Estimated by a model fitted to DFT

Within ML-predicted r2SCAN+rVV10, Sc(0001)/O-terminated PdCoO2(0001) (remark: this method has passed no lab check, and failed one on pairs that react) is found to have an interfacial cleavage energy of 6.62 J/m^2.
TiPtSn(100) [F-43m] on top of CaS(100) [Fm-3m] was studied in ML-predicted r2SCAN+rVV10, where its work of separation (WoS) equals 0.81 J/m^2.
PdCu3(110) [Pm-3m] on top of Lu2WO6(101) [P2/c] was studied in ML-predicted r2SCAN+rVV10 (remark: this method failed a lab check: work of separation), where its work of separation (WoS) equals 1.55 J/m^2.
Fm-3m Ag(100) on Fd-3m LaNi2(110) was studied in ML-predicted r2SCAN+rVV10, where its work of separation (WoS) equals 2.32 J/m^2.
Within ML-predicted r2SCAN+rVV10, P6/mmm TiB2(10-11) on I41/amd BaCu2O2(101) (remark: this method failed a lab check: work of separation) is found to have a work of separation (WoS) of 1.29 J/m^2.
Ag(111)/NbSi2(0001) was studied in ML-predicted r2SCAN+rVV10 (remark: this method has passed no lab check, and failed one on pairs that react), where its interfacial cleavage energy equals 2.25 J/m^2.
Within ML-predicted r2SCAN+rVV10, Fd-3m HfMo2(110) on Pm-3m MgAg(110) is found to have a work of separation (WoS) of 2.94 J/m^2.
Cu3Au(100) [Pm-3m] on top of LaAlO3(11-20) [R-3c] was studied in ML-predicted r2SCAN+rVV10 (remark: this method failed a lab check: work of separation), where its work of separation (WoS) equals 1.25 J/m^2.
Within ML-predicted r2SCAN+rVV10, Sr3GaN3(0001) [P63/m] on top of CdF2(111) [Fm-3m] is found to have a work of separation (WoS) of 1.5 J/m^2.
CuMnAs(100) [P4/nmm] on top of PbTiO3(100) [P4mm] was studied in ML-predicted r2SCAN+rVV10 (remark: this method failed a lab check: work of separation), where its work of separation (WoS) equals 1.34 J/m^2.
Within ML-predicted r2SCAN+rVV10, NiSi(001) [Pnma] on top of YbHg(110) [Pm-3m] is found to have a work of separation (WoS) of 2.45 J/m^2.
Within ML-predicted r2SCAN+rVV10, RuB2(001) [Pmmn] on top of LaSF(001) [P4/nmm] (remark: this method failed a lab check: work of separation) is found to have a work of separation (WoS) of 1.5 J/m^2.
Within ML-predicted r2SCAN+rVV10, LaPt2(110) [Fd-3m] on top of MgTe(11-20) [P63mc] (remark: this method failed a lab check: work of separation) is found to have a work of separation (WoS) of 1.31 J/m^2.
TmAu(100) [Pm-3m] on top of Co(0001) [P63/mmc] was studied in ML-predicted r2SCAN+rVV10, where its work of separation (WoS) equals 3.46 J/m^2.
Within ML-predicted r2SCAN+rVV10, Ba2HfS4(110) [I4/mmm] on top of KErS2(0001) [R-3m] is found to have a work of separation (WoS) of 0.26 J/m^2.
Within ML-predicted r2SCAN+rVV10, LaMg3(111) [Fm-3m] on top of RuSb2(110) [Pnnm] (remark: this method failed a lab check: work of separation) is found to have a work of separation (WoS) of 2.57 J/m^2.